Estimates for ideal, clean interfaces

estimated r²SCAN+rVV10 run on R-3 Mo3Te4(10-11) on Fm-3m KI(100) (remark: this method failed a lab check: work of separation) finished: separation work = 0.38 J m-2
estimated r²SCAN+rVV10 run on fcc Co (110)/TmAu (110) finished: separation work = 3.51 J m-2
estimated r²SCAN+rVV10 run on Fm-3m SrTe(100) on C2/c Y2GeO5(10-1) finished: separation work = 1.07 J m-2
estimated r²SCAN+rVV10 run on rhombohedral MoS2 (0001)/MgPSe3 (0001) finished: separation work = 0.27 J m-2
estimated r²SCAN+rVV10 run on ScSi (010)/La2BiO2 (103) finished: separation work = 1.42 J m-2
estimated r²SCAN+rVV10 run on V (110)/Mg2Si (110) (remark: this method failed a lab check: work of separation) finished: separation work = 2.73 J m-2
estimated r²SCAN+rVV10 run on Pm-3m Sr3SnO(100) on Pnma IrSi(011) finished: separation work = 2.26 J m-2
estimated r²SCAN+rVV10 run on film of Pb (111) on bixbyite-structured In2O3 (110) (remark: this method failed a lab check: a work of adhesion's change between two substrates) finished: ideal work of separation (W_sep) = 1.08 J m-2
estimated r²SCAN+rVV10 run on Pt3Si (10-1)/Sb2Se3 (101) (remark: this method failed a lab check: work of separation) finished: separation work = 1.11 J m-2
estimated r²SCAN+rVV10 run on Ir (100)/IrSi (011) finished: separation work = 4.54 J m-2
estimated r²SCAN+rVV10 run on R-3m B6O(0001) on P21/m TiS3(10-1) finished: separation work = 2.34 J m-2
estimated r²SCAN+rVV10 run on Pm-3m TmAu(100) on I-4 ZnGa2S4(100) (remark: this method failed a lab check: work of separation) finished: separation work = 2.09 J m-2